formula	space group	system	theory	result
Sb (elemental antimony)	R-3m	dilute In impurity	ML-r2SCAN+rVV10	heat of solution from its element 0.12 eV
Zn2Pd4ScGe	Pbam	-	ML-r²SCAN	estimated band gap 0.00 eV